Surrogate-model predictions for materials that may not exist (not first-principles results):

| formula | symmetry | theory | remark | result |
|---|---|---|---|---|
| melt-quenched amorphous Ga–Se (20 at.% Ga and 80 at.% Se) | - | ML-HSE06 hybrid DFT | a learned potential made the glass | predicted gap without tail states 1.8 eV |
| hexagonal niobium gallium carbide (101̄0)/orthorhombic antimony selenide (100) | - | ML-r2SCAN+rVV10 with HSE06 band edges | this method failed a lab check | n-type SBH 0.4 eV |
| amorphous Ge26Si17S57 | - | an ML model of a learned potential | - | density 2.5 g/cm³ |
| melt-quenched amorphous Ge₀.₄₄Si₀.₁₅Se₀.₄₁ | - | ML-r2SCAN+rVV10 | a learned potential made the glass | density 4.4 g/cm³ |
| ZrBi | Cmcm | ML-r2SCAN meta-GGA | - | plasma energy ħω_p 2.4 eV |
| Fr₂Cs₂Ta₂TeSeS₄ | P2₁2₁2₁ | ML-r2SCAN+rVV10 | - | conduction-band effective mass 2.2 mₑ |
| AlₓGa₁₋ₓAs (x = 0.25)/InₓGa₁₋ₓAs (x = 0.375) heterojunction, strained to ZnSe (110) | - | ML-HSE06+SOC | this method failed a lab check | ΔEc (In₀.₃₇₅Ga₀.₆₂₅As relative to Al₀.₂₅Ga₀.₇₅As) -0.4 eV |
| NaBa₃AsO₆ | R3̄c | ML-r2SCAN meta-GGA | - | static dielectric constant κ 15 |
| crystalline PdZn on amorphous SiO2 | - | ML-r2SCAN meta-GGA | a learned potential made the glass | unrelaxed work of separation 0.2 J/m2 |
| Cmce KO(111) on Fm-3m HfO2(110) | - | ML-r2SCAN+rVV10 | this method failed a lab check | ideal work of separation 0.9 J/m2 |
| TiCo₆Al₅ | Cmmm | ML-r2SCAN meta-GGA | - | predicted E_gap 0.0 eV |
| amorphous S83B11Li6 oxide | - | ML-r2SCAN meta-GGA | a learned potential made the glass | static dielectric constant 5.7 |